About these data: all values are estimated by a machine-learned model of the named method and are neither calculated nor measured. Some random noise has been added.

Note on a vacancy with two C on neighbouring lattice sites in silicon with an extra Ta atom between lattice sites attached: interstitial detachment energy (cost of moving the added interstitial far from the cluster, all species neutral) with ML-predicted HSE06 is 4.7 eV.
The value we adopt for the ML-predicted r2SCAN interfacial segregation energy (energy at the preferred interface site, taking the semiconductor interior as zero) of the Mo3Si/Ge(110) interface with Be substituting for Ge (remark: an idealized interface) is about -0.63 eV.
The table lists the ML-predicted HSE06 pairing energy (isolated neutral defects minus neutral pair, positive if bound) for Cl on a host lattice site next to the Co_i defect in silicon as about 1.7 eV.
Note that the ML-predicted r2SCAN work of separation (relaxed, with the impurity staying on whichever surface gives the lower energy) for the Ir(111)/spinel-type ZnGa2O4(001) boundary decorated with 3.6e14 S atoms per square centimetre (remark: not checked against measurements) is 0.2 J/m².
Within the ML-predicted HSE06 approximation, the neutral-pair binding energy for the nearest-neighbour configuration of one Cd atom in place of a host Ge atom and the Cr_Ge substitutional defect in SiGe (F-43m) takes the value 0.82 eV.
[ML-predicted r2SCAN] The relaxed adhesion energy (work per area to split the interface, minimized over which surface keeps the impurity) for a layer of Ag(111) on a substrate of ZrO2-ended cubic perovskite-type BaZrO3(001) with S at a coverage of 1 ML sandwiched between them (remark: not checked against measurements) is 0.3 J/m2.
ML-predicted HSE06 | the nearest-neighbour pair of Sc occupying one Ga site and the Br-on-O substitution in β-Ga2O3 | binding energy (separated minus paired, all defects neutral) | 0.85 eV
The ML-predicted HSE06 prediction for the pair stabilization energy (energy saved by combining two neutral defects into a neutral complex) of the Ca-on-In substitution and the V_In defect side by side in In0.5Ga0.5As, with In and Ga in alternate (001) planes (the real alloy is mostly random) is about 0.91 eV.
When Pt at an interstitial site directly beside W at an interstitial site in anatase TiO2 is treated with ML-predicted HSE06, the neutral-state binding energy is 0.32 eV.
